Surrogate-model predictions for known or invented materials (not calculations)

With ML-r²SCAN+rVV10, we obtain for the (211) surface of SnZr3O4 (P-43m) a surface energy of 1.17 J/m2.